This document contains no calculations or measurements, only machine-learned estimates of what each named method would give. Some random noise has been added.

In this work, the interstitial detachment energy (cost of moving the added interstitial far from the cluster, all species neutral) for one niobium atom in an interstitial position trapped by a single SbV defect in diamond-cubic germanium at the ML-predicted HSE level is 3.1 eV.
In the case of the dopant-decorated vacancy In4V in diamond cubic elemental silicon after capturing an interstitial fluorine atom, the capture energy (drop in energy on adding one neutral interstitial to the neutral cluster) from ML-predicted HSE is about 2.15 eV.
Estimated incremental interstitial binding energy for an extra tungsten atom between lattice sites added to a single Te2V defect in diamond-cubic Ge (Fd-3m) (remark: all defects neutral) (ML-predicted HSE): 2.1 eV.
For the binding energy (positive if they attract) (between neutral defects) of As_Si-Nb_i in zinc-blende Si0.5Ge0.5 (an ordered alloy), ML-predicted HSE yields 0.61 eV.
The ML-predicted HSE prediction for the binding energy (positive if they attract) (between neutral defects) of the (Pt(Si)–Pt(i)) defect complex in diamond cubic Si is 1.55 eV.
In the case of the complex formed when one ruthenium atom in an interstitial position joins the dopant-decorated vacancy NV in diamond-cubic Ge (remark: all defects neutral), the stepwise interstitial binding energy from ML-predicted HSE is 3.7 eV.
For a single cobalt interstitial trapped by a dopant-vacancy complex of composition BeV in diamond cubic Si (remark: all defects neutral), ML-predicted HSE gives the interstitial trapping energy as 3.4 eV.
Modelling a Mn_{Ge}-Al_{i} pair in diamond-cubic Ge with ML-predicted HSE, one finds that the association energy (neutral defects, isolated defects minus complex) is 1.97 eV.
In the ML-predicted HSE description of the C_Ge–Ga_Si pair in zinc blende Si0.5Ge0.5 (F-43m, cubic, modeled as an ordered alloy), the complex binding energy (neutral pair from neutral constituents, isolated defects minus complex) is about 0.38 eV.
The entry for an interstitial niobium atom held at a vacant site bordered by four Mg in substitutional positions in Ge (remark: all defects neutral) records the ML-predicted HSE interstitial trapping energy as 1.9 eV.
The value we adopt for the ML-predicted HSE total binding energy (energy released on assembling the neutral cluster from isolated neutral defects) of a vacancy decorated with three Ge on adjacent substitutional sites in Si is 1.4 eV.
The total neutral-cluster binding energy obtained with ML-predicted HSE for a single B3SbV defect in diamond cubic silicon is 3.77 eV.
